Q: What does ML-RPBE give for the (51-2) facet of Au4Y3Si7 (C2/m)?
A: The hydrogen adsorption energy calculated with the RPBE functional is -0.23 eV.

Task: estimate the ML-DFT-r2SCAN result for the (011) surface of Cu2GeS3 (Imm2).
Answer: r²SCAN adsorption energy of CH3 0.33 eV

Task: estimate the ML model of the study of adsorption in HSE06 (starting from r2SCAN's structures) result for the (11-20) facet of BiAs3S6 (R3m).
Answer: ΔE_ads(H2O) at the HSE06 level -0.38 eV

Task: estimate the ML-RPBE result for the (11-20) facet of AuCuTe3 (P3m1).
Answer: adsorption energy of CH3 calculated with the RPBE functional 1.08 eV

Q: What does an ML model of the study of adsorption in HSE06+D4 (starting from r2SCAN's structures) give for the (001) facet of Rh3FeO8 (Immm)?
A: The H* adsorption energy ΔE_ads (hybrid DFT, HSE06+D4) is -2.03 eV.

Task: estimate the ML-BEEF-vdW, on RPBE's structures result for the (110) surface of FeV3 (Fm-3m).
Answer: H adsorption energy (BEEF-vdW) -0.81 eV

Task: estimate the ML-DFT-r2SCAN result for the (001) facet of Co2CaGe2 (I4/mmm).
Answer: hydrogen adsorption energy calculated with the r²SCAN functional -0.07 eV

Q: What does ML-DFT-r2SCAN give for the (111) facet of MoNi6O8 (Pm-3)?
A: The r²SCAN adsorption energy of CO is -1.42 eV.

Task: estimate the ML-RPBE result for the (11-21) facet of AlIrDy (P-62m).
Answer: adsorption energy of CH3 calculated with the RPBE functional 0.48 eV

Q: What does an ML model of the study of adsorption in HSE06+D4 (starting from r2SCAN+rVV10's structures) give for the (010) facet of In2MgTe2Se2 (Cccm)?
A: The S* adsorption energy ΔE_ads (hybrid DFT, HSE06+D4) is 0.47 eV.

Q: What does ML-RPBE give for the (001) facet of Li7CuTa24Ti8 (P4mm)?
A: The hydrogen adsorption energy calculated with the RPBE functional is -0.46 eV.

Task: estimate the ML-RPBE result for the (100) facet of RhAl8Sc3O18 (P21/m).
Answer: adsorption energy of CO calculated with the RPBE functional -0.96 eV

Task: estimate the ML-BEEF-vdW, on RPBE's structures result for the (211) facet of AlGa (Pm-3m).
Answer: OH adsorption energy (BEEF-vdW) -0.79 eV

Task: estimate the ML-DFT-r2SCAN result for the (001) facet of TiSm2N3 (I4/mmm).
Answer: r²SCAN adsorption energy of H2O -0.83 eV

Task: estimate the ML-RPBE result for the (210) facet of nickel monoboride (NiB) (Pnma).
Answer: adsorption energy of OH calculated with the RPBE functional -0.44 eV

Q: What does ML-DFT-r2SCAN give for the (111) facet of VW3 (Fm-3m)?
A: The r²SCAN adsorption energy of NH3 is -1.17 eV.

Task: estimate the ML-RPBE result for the (041) facet of In2PtSr5 (Pbam).
Answer: adsorption energy of CO calculated with the RPBE functional -0.96 eV

Q: What does ML-RPBE give for the (21-31) facet of Ga4As3Se (P-6m2)?
A: The sulfur adsorption energy calculated with the RPBE functional is -0.19 eV.

Q: What does an ML model of the study of adsorption in HSE06 (starting from r2SCAN's structures) give for the (010) facet of HfSc2O5 (Cmcm)?
A: The ΔE_F* (HSE06) is 1.18 eV.

Q: What does ML-RPBE give for the (103) facet of Ga2AuPd7 (I4/mmm)?
A: The adsorption energy of CO calculated with the RPBE functional is -1.42 eV.

Task: estimate the ML model of the study of adsorption in HSE06 (starting from r2SCAN's structures) result for the (110) facet of ZnRh8 (I4/mmm).
Answer: ΔE_ads(H2O) at the HSE06 level -0.43 eV

Task: estimate the ML-RPBE result for the (001) surface of YAgTeS (P21/m).
Answer: adsorption energy of CO calculated with the RPBE functional -0.30 eV

Task: estimate the ML-RPBE result for the (110) facet of YLa4Te7 (Cm).
Answer: adsorption energy of OH calculated with the RPBE functional -1.72 eV

Q: What does an ML model of the study of adsorption in HSE06 (starting from r2SCAN's structures) give for the (130) surface of Nb3SiAs (Cmcm)?
A: The ΔE_H* (HSE06) is -0.99 eV.

Task: estimate the ML-RPBE result for the (102) facet of Al9Ge4B2 (I-42m).
Answer: hydrogen adsorption energy calculated with the RPBE functional -0.43 eV

Task: estimate the ML-DFT-r2SCAN result for the (210) facet of NiUGe (Pnma).
Answer: r²SCAN adsorption energy of OH -1.73 eV

Task: estimate the ML model of the study of adsorption in HSE06 (starting from r2SCAN's structures) result for the (10-2) facet of Ag2InMg2BTe6 (P21/c).
Answer: ΔE_ads(HCOO) at the HSE06 level -1.12 eV

Task: estimate the ML model of the study of adsorption in HSE06+D4 (starting from r2SCAN's structures) result for the (310) facet of VPtYO6 (Pna21).
Answer: H* adsorption energy ΔE_ads (hybrid DFT, HSE06+D4) -2.37 eV

Q: What does ML-DFT-r2SCAN give for the (10-14) facet of Zr2O (R-3m)?
A: The fluorine adsorption energy calculated with the r²SCAN functional is -3.02 eV.

Q: What does ML-DFT-r2SCAN give for the (331) facet of Pt2Zr4N (Fd-3m)?
A: The fluorine adsorption energy calculated with the r²SCAN functional is -3.01 eV.

Task: estimate the ML model of the study of adsorption in HSE06 (starting from r2SCAN's structures) result for the (10-11) facet of Al3MoHo2 (R-3m).
Answer: ΔE_ads(OH) at the HSE06 level -1.78 eV

Task: estimate the ML model of the study of adsorption in HSE06+D4 (starting from r2SCAN's structures) result for the (110) surface of UCr4C4 (I4/m).
Answer: O* adsorption energy ΔE_ads (hybrid DFT, HSE06+D4) -1.86 eV